trigonal Na3 O9 Sc1 U2 (P-3m1) by ML-r2SCAN + spin-orbit coupling → valence spin splitting coefficient α 0.0000 eV Å
MnAl2Cl8 (C2/c) by ML-r2SCAN + spin-orbit coupling → valence spin splitting coefficient α 0.0000 eV Å
Ba8In4Bi4Te15Se5 (Cmc21) by ML-r2SCAN + spin-orbit coupling → valence spin splitting coefficient α 0.2732 eV Å
orthorhombic As1 Na2 Ni1 (Cmcm) by ML-r2SCAN + spin-orbit coupling → valence spin splitting coefficient α 0.0000 eV Å
H5ClO6 (P21/c) by ML-r2SCAN + spin-orbit coupling → valence spin splitting coefficient α 0.0000 eV Å
monoclinic As3 I1 O4 (P2/c) by ML-r2SCAN + spin-orbit coupling → valence spin splitting coefficient α 0.0000 eV Å
tetragonal Cs5 Te3 (I4/m) by ML-r2SCAN + spin-orbit coupling → valence spin splitting coefficient α 0.0000 eV Å
monoclinic O4 Pu1 Rb2 Sr1 (P2/m) by ML-r2SCAN + spin-orbit coupling → valence spin splitting coefficient α 0.0000 eV Å
rhombohedral Li1 Lu3 Mo4 O17 (R3c) by ML-r2SCAN + spin-orbit coupling → valence spin splitting coefficient α 0.0678 eV Å
trigonal Br6 Hf1 In1 Tl1 (P-31c) by ML-r2SCAN + spin-orbit coupling → valence spin splitting coefficient α 0.0000 eV Å
monoclinic Al2 Ca3 N4 (C2/c) by ML-r2SCAN + spin-orbit coupling → valence spin splitting coefficient α 0.0000 eV Å
monoclinic Li4 Rb2 Te3 (C2/m) by ML-r2SCAN + spin-orbit coupling → valence spin splitting coefficient α 0.0000 eV Å
rhombohedral Al3 Cs2 F12 Na1 (R-3m) by ML-r2SCAN + spin-orbit coupling → valence spin splitting coefficient α 0.0000 eV Å
rhombohedral S1 Se1 Sr2 (R3m) by ML-r2SCAN + spin-orbit coupling → valence spin splitting coefficient α 0.0749 eV Å
monoclinic Ca2 O8 Pt3 (C2/m) by ML-r2SCAN + spin-orbit coupling → valence spin splitting coefficient α 0.0000 eV Å
monoclinic Ra1 S2 (C2/c) by ML-r2SCAN + spin-orbit coupling → valence spin splitting coefficient α 0.0000 eV Å
Ce2N2Te (I4/mmm) by ML-r2SCAN + spin-orbit coupling → valence spin splitting coefficient α 0.0000 eV Å
triclinic C18H30N4S2 (P-1) by ML-r2SCAN + spin-orbit coupling → valence spin splitting coefficient α 0.0000 eV Å
RbInBr6 (P-1) by ML-r2SCAN + spin-orbit coupling → valence spin splitting coefficient α 0.0000 eV Å
triclinic Al1 As7 Cr3 P7 Se7 (P-1) by ML-r2SCAN + spin-orbit coupling → valence spin splitting coefficient α 0.0000 eV Å
O4H14Al2N2Se5 (P-4m2) by ML-r2SCAN + spin-orbit coupling → valence spin splitting coefficient α 0.0682 eV Å
C18H12N6PdS4 (P-1) by ML-r2SCAN + spin-orbit coupling → valence spin splitting coefficient α 0.0000 eV Å
C15H17BrO3Zn (Cc) by ML-r2SCAN + spin-orbit coupling → valence spin splitting coefficient α 0.0795 eV Å
orthorhombic Br3 Cd1 H3 S1 (Pmc2_1) by ML-r2SCAN + spin-orbit coupling → valence spin splitting coefficient α 0.1202 eV Å
Cs2TlScBr6 (R-3) by ML-r2SCAN + spin-orbit coupling → valence spin splitting coefficient α 0.0000 eV Å
Si18H15FN2O2 (P-1) by ML-r2SCAN + spin-orbit coupling → valence spin splitting coefficient α 0.0000 eV Å
tetragonal Cl1 Fr2 I5 Th1 (I4mm) by ML-r2SCAN + spin-orbit coupling → valence spin splitting coefficient α 0.1055 eV Å
SrYIn2GaSe7 (P1) by ML-r2SCAN + spin-orbit coupling → valence spin splitting coefficient α 0.1590 eV Å
triclinic Ac1 Li1 Pb2 Se4 (P-1) by ML-r2SCAN + spin-orbit coupling → valence spin splitting coefficient α 0.0000 eV Å
KHgVS4 (P21/m) by ML-r2SCAN + spin-orbit coupling → valence spin splitting coefficient α 0.0000 eV Å
trigonal Br1 H3 Ra2 (P-3m1) by ML-r2SCAN + spin-orbit coupling → valence spin splitting coefficient α 0.0000 eV Å
orthorhombic Cl4 I2 O18 Pd3 (Pbca) by ML-r2SCAN + spin-orbit coupling → valence spin splitting coefficient α 0.0000 eV Å